Estimates, from a fitted model

# ML-estimated Debye temperature Θ_D [K]; ML-estimated melting point [K]; ML-estimated thermal conductivity [W/(m K)]; ML-estimated ΔH_f [eV/atom]
C20H19ClBr2O = 233, 461, 2.63, 0.00
V$_{5}$Se$_{4}$ = 331, 1751, 3.53, -0.80
SCd13 = 171, 641, 31.8, -0.08
Nb$_{0.9}$Ti$_{0.1}$ (Im$\bar{3}$m) = 264, 2395, 24.6, -0.04
Nb$_{1.72}$Ru$_{0.28}$ = 334, 2178, 39.8, -0.14
Zr$_{5}$SnSb$_{3}$ = 293, 2083, 6.4, -0.87
Fe0.75Mn0.25Sb2S4 = 235, 904, 1.26, -0.40
Na$_{2}$NiH$_{6}$C$_{4}$S$_{4}$O$_{3}$ = 278, 635, 2.01, -0.57
KSrAs = 220, 1358, 1.54, -0.94
AuAs = 161, 794, 11.1, 0.03
RhB$_{2}$ = 593, 1771, 49.4, -0.26
Ta$_{0.08}$Nb$_{0.92}$Sb$_{2}$ = 347, 1602, 5.3, -0.34
Li$_{0.3}$Ta$_{0.7}$Nb$_{0.3}$S$_{2}$ (P6$_{3}$/mmc) = 279, 1623, 2.70, -1.30
AsBiPt = 261, 1294, 4.63, -0.45
LuTi$_{6}$Sn$_{6}$ = 354, 1727, 6.3, -0.50
SCr2Ge = 407, 1336, 4.81, -0.44
Ag$_{4}$MgSi$_{2}$Se$_{7}$ = 187, 1067, 0.285, -0.52
PrFePt (P$\bar{6}$2m) = 199, 1517, 5.4, -0.64
K₀.₉₉Na₀.₀₁MnH₃ = 375, 847, 3.90, -0.21
Si$_{5.7}$Sb$_{6.3}$Ni$_{4}$ = 312, 965, 23.0, -0.19
Y2Ge2Rh = 339, 1924, 8.4, -1.00
LaIr2As2 = 264, 1886, 9.9, -0.86
Ti2Ir = 329, 1999, 15.0, -0.67
SrNiAg$_{3}$ = 210, 1067, 32.3, -0.07
Mn6Tl2Zn3Sb8 = 207, 936, 5.0, -0.16
La$_{3}$Ir$_{3.25}$Co$_{0.75}$Ge$_{4}$ (I$\bar{4}$3m) = 259, 1719, 1.80, -0.85
ZnInAlSe$_{2}$S$_{2}$ = 262, 1402, 2.10, -0.97
Cu$_{0.92}$Ag$_{0.08}$GaTe$_{2}$ = 223, 1072, 4.04, -0.35
Y$_{2}$Mo$_{2}$Ga = 294, 1593, 8.0, -0.28
Hf$_{3}$VSb$_{4}$ = 254, 1724, 5.1, -0.57
Al$_{0.95}$B$_{0.05}$ = 451, 879, 95, -0.05
YSiInAu$_{2}$ = 222, 1278, 23.2, -0.57